Surrogate-model predictions

At the ML-r²SCAN+rVV10 level, the cubic CoAl(111)/chalcopyrite-type CuPN2(100) interface (remark: this method failed a lab check: work of separation) shows an interface separation energy of 3.4 J m⁻².
According to ML-r²SCAN+rVV10, the tetragonal Mo3B2(100)/cubic HfPdSn(100) interface (remark: this method failed a lab check: work of separation) has an interface separation energy of 4.3 J m⁻².
At the ML-r²SCAN+rVV10 level, the fcc Al(110)/bcc W(100) interface shows an interface separation energy of 5 J m⁻².
According to ML-r²SCAN+rVV10, the orthorhombic FeAl3Si2(001)/hexagonal Be(10-10) interface has an interface separation energy of 2.5 J m⁻².
At the ML-r²SCAN+rVV10 level, Fm-3m TiC(100) on Fm-3m NaH(100) (remark: this method failed a lab check: work of separation) shows an interface separation energy of 0.4 J m⁻².
At the ML-r²SCAN+rVV10 level, the CsCl-type SmRh(111)/β-Mg2V2O7(001) interface (remark: this method failed a lab check: work of separation) shows an interface separation energy of 1.9 J m⁻².
According to ML-r²SCAN+rVV10, the rhombohedral NaInSe2(10-11)/rhombohedral RbErS2(0001) interface has an interface separation energy of 0.7 J m⁻².
At the ML-r²SCAN+rVV10 level, the orthorhombic Cu2SnTe3(010)/tetragonal Ba2PbO4(112) interface (remark: this method failed a lab check: work of separation) shows an interface separation energy of 0.7 J m⁻².
According to ML-r²SCAN+rVV10, the A15 Nb3Au(100)/cubic HfN(100) interface has an interface separation energy of 2.9 J m⁻².
According to ML-r²SCAN+rVV10, the tetragonal AgLaOS(001)/cubic BaSnO3(110) interface has an interface separation energy of 1 J m⁻².
According to ML-r²SCAN+rVV10, the fcc Al(111)/orthorhombic CaAg(010) interface has an interface separation energy of 1.5 J m⁻².
According to ML-r²SCAN+rVV10, Pm-3m TmMg(100) on Pbca ZnSb(001) (remark: this method failed a lab check: work of separation) has an interface separation energy of 2.3 J m⁻².
At the ML-r²SCAN+rVV10 level, the hexagonal MgB2(10-10)/orthorhombic KO(110) interface (remark: this method failed a lab check: work of separation) shows an interface separation energy of 2.1 J m⁻².
At the ML-r²SCAN+rVV10 level, Li(110) on top of TaN-terminated tungsten carbide-type TaN(10−11) (remark: this method has passed no lab check, and failed one on pairs that react) shows a work of interfacial separation per unit area of 2.3 J m⁻².
According to ML-r²SCAN+rVV10, the tetragonal Nb5Si3(110)/cubic Cs2PbCl6(110) interface (remark: this method failed a lab check: work of separation) has an interface separation energy of 2.6 J m⁻².
According to ML-r²SCAN+rVV10, Pm-3m PbTiO3(110) on I-42d ZnSiAs2(110) has an interface separation energy of 1.6 J m⁻².
At the ML-r²SCAN+rVV10 level, R-3 Pd20Te7(11-20) on R32 Ni3S2(21-31) shows an interface separation energy of 1.4 J m⁻².
At the ML-r²SCAN+rVV10 level, CuPd(110) on top of Sc2Si2O7(110) (remark: this method failed a lab check: a work of adhesion's change between two substrates) shows a work of interfacial separation per unit area of 1 J m⁻².
According to ML-r²SCAN+rVV10, Pm-3m ScPt3(100) on F-43m YPtSb(110) (remark: this method failed a lab check: work of separation) has an interface separation energy of 3 J m⁻².
At the ML-r²SCAN+rVV10 level, the tetragonal SrNb4O6(001)/tetragonal CaHI(001) interface (remark: this method failed a lab check: work of separation) shows an interface separation energy of 0.7 J m⁻².